A fitted model's guesses for real and hypothetical materials:

According to ML-r²SCAN+rVV10, the (100) surface plane of Ba<sub>2</sub>SiS<sub>4</sub> [Ama2] has a predicted energy gap at the surface of 3.26 eV.

At the ML-r²SCAN+U level, the (110) surface plane of GeV<sub>2</sub>O<sub>4</sub> [I4<sub>1</sub>/a] shows a predicted energy gap at the surface of 0.77 eV.

According to ML-r²SCAN+U, the (110) surface plane of TiPO<sub>3</sub> [C2/c] has a predicted energy gap at the surface of 1.47 eV.

According to ML-DFT (r2SCAN), the (100) surface plane of LiAsO<sub>3</sub> [C2/c] has a predicted energy gap at the surface of 3.89 eV.